Estimates for ideal, clean interfaces

1. MgAg(110) with a CuAl2(211) overlayer: ML-r2SCAN+rVV10 work of separation 2.1 J/m²